# Values estimated by a neural network for known or invented materials (not simulated directly)

| compound | space group | system | functional | result |
|---|---|---|---|---|
| Zn2Pt3 | I4/mmm | (105) surface | an ML model of the study of adsorption in HSE06+D4 (starting from r2SCAN's structures) | ΔE_Cl* (HSE06+D4) -1.05 eV |
| rhombohedral FeTe (iron monotelluride) | R-3m | (0001) surface plane | an ML model of the study of adsorption in HSE06 (starting from r2SCAN's structures) | DFT-HSE06 adsorption energy of atomic oxygen 2.26 eV |
| Fe7Al | I4/mmm | (001) surface | ML-r²SCAN | O adsorption energy (r2SCAN) -1.20 eV |
| tetragonal HfPdAl (1 1 0) surface | P4/nmm | - | ML-RPBE | ΔE_H (RPBE) -0.65 eV |
| orthorhombic Zr3Sc8Cu9PtAu (0 1 0) surface | Amm2 | - | an ML model of the study of adsorption in HSE06 (starting from r2SCAN's structures) | DFT-HSE06 adsorption energy of atomic hydrogen -1.10 eV |
| Y3Rh2Ge3 | Cmcm | (010) surface | an ML model of the study of adsorption in HSE06+D4 (starting from r2SCAN's structures) | ΔE_H* (HSE06+D4) -0.51 eV |
| hexagonal YMgZn (20-21) surface | P-62m | - | an ML model of the study of adsorption in HSE06+D4 (starting from r2SCAN's structures) | H2O adsorption energy (HSE06+D4) -1.15 eV |
| orthorhombic ScAlTe3 (1 3 0) surface | Cmc21 | - | ML-RPBE | ΔE_C (RPBE) 4.23 eV |
| Cu2CdSrSe2S2 | P21 | (100) surface | an ML model of the study of adsorption in HSE06 (starting from r2SCAN+rVV10's structures) | DFT-HSE06 adsorption energy of atomic oxygen 1.73 eV |
| cubic Mn4Ge3Pd (1 1 0) surface | P-43n | - | an ML model of the study of adsorption in HSE06 (starting from r2SCAN's structures) | DFT-HSE06 adsorption energy of atomic fluorine -0.83 eV |
| cubic NiCu3 (1 1 0) surface | Pm-3m | - | ML-r²SCAN | S adsorption energy (r2SCAN) -1.96 eV |
| hexagonal RbPrCdS3 (10-10) surface | P63mc | - | an ML model of the study of adsorption in HSE06+D4 (starting from r2SCAN+rVV10's structures) | ΔE_S* (HSE06+D4) 0.18 eV |
| tetragonal Cu4Ir (1 2 1) surface | I4/m | - | an ML model of the study of adsorption in HSE06+D4 (starting from r2SCAN's structures) | ΔE_H* (HSE06+D4) -0.78 eV |
| TaIr3In2 | P-3m1 | (0001) surface | an ML model of the study of adsorption in HSE06+D4 (starting from r2SCAN's structures) | ΔE_H* (HSE06+D4) -0.37 eV |
| orthorhombic CaNiGe (1 0 1) surface | Pnma | - | ML-RPBE | ΔE_N (RPBE) 0.04 eV |
| monoclinic CaGd2TaIr2O9 (1 1 3) surface | Cm | - | ML-r²SCAN | H adsorption energy (r2SCAN) -1.18 eV |
| tetragonal UZn4Al8 (0 0 1) surface | I4/mmm | - | ML-r²SCAN | H adsorption energy (r2SCAN) -0.09 eV |
| orthorhombic La2AgSe (1 1 1) surface | Cmcm | - | ML-RPBE | ΔE_O (RPBE) -2.36 eV |
| trigonal CSb3 (0001) surface | P-3m1 | - | ML-BEEF-vdW, on RPBE's structures | adsorption energy ΔE_H calculated with the BEEF-vdW functional 0.69 eV |
| tetragonal ScHf2P2 (2 0 1) surface | P4/mbm | - | an ML model of the study of adsorption in HSE06+D4 (starting from r2SCAN+rVV10's structures) | COOH adsorption energy (HSE06+D4) -3.14 eV |
| HfSi2N | Cmmm | (100) surface | ML-r²SCAN | H adsorption energy (r2SCAN) -0.58 eV |
| orthorhombic Mg2Ge (magnesium germanide) | Pnma | (1 0 0) surface plane | ML-r²SCAN | H adsorption energy (r2SCAN) 0.08 eV |
| tetragonal CdBeTe2 (1 1 2) surface | P-4m2 | - | an ML model of the study of adsorption in HSE06+D4 (starting from r2SCAN+rVV10's structures) | CO adsorption energy (HSE06+D4) -0.72 eV |
| cubic Sc4Si3 (1 0 0) surface | I-43d | - | ML-RPBE | ΔE_O (RPBE) -2.79 eV |